Machine-learning estimates, not calculations

We ran ML-r2SCAN+rVV10 on the XeIF7(001) (I4/m)/ScN(100) (Fm-3m) interface and found that its work of separation is 0.6 J/m².

We ran ML-r2SCAN+rVV10 on P4/nmm Ta2Se(001) on P4/mmm TaRu(110) and found that its work of separation is 1.52 J/m².

When the Ti(10-10) (P63/mmc)/ScGe(010) (Cmcm) interface is calculated with ML-r2SCAN+rVV10, the work of separation is 2.91 J/m².

We ran ML-r2SCAN+rVV10 on Cmcm YGe(010) on Pm-3m TbHg(110) and found that its work of separation is 1.96 J/m².

We ran ML-r2SCAN+rVV10 on the LaCd(111) (Pm-3m)/Ti2GaN(0001) (P63/mmc) interface and found that its work of separation is 2.72 J/m².

We ran ML-r2SCAN+rVV10 on the YbIn(100) (Pm-3m)/Pt3Si(10-1) (C2/m) interface and found that its work of separation is 3.33 J/m².

When the ZrW2(100) (Fd-3m)/Ta3N5(110) (Cmcm) interface is calculated with ML-r2SCAN+rVV10 (remark: this method failed a lab check: work of separation), the work of separation is 3.51 J/m².

When P-3m1 La2O3(0001) on I4/mmm Sr2TiO4(001) is calculated with ML-r2SCAN+rVV10, the work of separation is 0.73 J/m².

We ran ML-r2SCAN+rVV10 on the C(110) (Fd-3m)/SiO2(110) (I-42d) interface and found that its work of separation is 2.17 J/m².

We ran ML-r2SCAN+rVV10 on Zr(0001) on Al2O3(0001) (corundum structure) (remark: this method failed a lab check: a work of adhesion's change between two substrates) and found that its work of separation is 1.95 J/m².

When the Ac2O3(0001) (P-3m1)/Cs2GeF6(111) (Fm-3m) interface is calculated with ML-r2SCAN+rVV10, the work of separation is 0.45 J/m².

When P63/m Ti3Se4(11-20) on I4/mmm ZrH2(101) is calculated with ML-r2SCAN+rVV10, the work of separation is 1.05 J/m².

We ran ML-r2SCAN+rVV10 on the Pd2Ge(10-10) (P-62m)/Ni5Ge3(110) (C2) interface and found that its work of separation is 2.96 J/m².

When the Ta(110)/LiCl(110) (rock salt structure) interface is calculated with ML-r2SCAN+rVV10 (remark: this method failed a lab check: a work of adhesion's change between two substrates), the work of separation is 0.72 J/m².

When the MgSc2S4(110) (Fd-3m)/Cu2SiSe3(010) (Cc) interface is calculated with ML-r2SCAN+rVV10, the work of separation is 0.67 J/m².

When P4/mmm MnGa(001) on I-42d MgSiAs2(101) is calculated with ML-r2SCAN+rVV10 (remark: this method failed a lab check: work of separation), the work of separation is 2.09 J/m².

When the AlInAs2(100) (P-4m2) [zincblende (110)]/Cu3TaTe4(100) (P-43m) interface is calculated with ML-r2SCAN+rVV10, the work of separation is 0.47 J/m².

When the LaZn5(0001) (P6/mmm)/Ca3SnO(110) (Pm-3m) interface is calculated with ML-r2SCAN+rVV10 (remark: this method failed a lab check: work of separation), the work of separation is 1.6 J/m².

When the MgSiN2(100) (Pna21)/HgCdO2(100) (C2/m) interface is calculated with ML-r2SCAN+rVV10, the work of separation is 1.61 J/m².

We ran ML-r2SCAN+rVV10 on the LuMg(100) (Pm-3m)/Pd4Se(110) (P-421c) interface and found that its work of separation is 5.19 J/m².

We ran ML-r2SCAN+rVV10 on the PtGe2(101) (Pnnm)/AgI(110) (F-43m) interface (remark: this method failed a lab check: work of separation) and found that its work of separation is 0.67 J/m².

We ran ML-r2SCAN+rVV10 on the GaF3(01-12) (R-3c)/Ta2O5(110) (C2/c) interface and found that its work of separation is 0.69 J/m².

When the ScAuSn(110) (F-43m)/LiBr(110) (Fm-3m) interface is calculated with ML-r2SCAN+rVV10, the work of separation is 0.65 J/m².

We ran ML-r2SCAN+rVV10 on the Th(100) (Fm-3m)/YSe(100) (Fm-3m) interface and found that its work of separation is 1.29 J/m².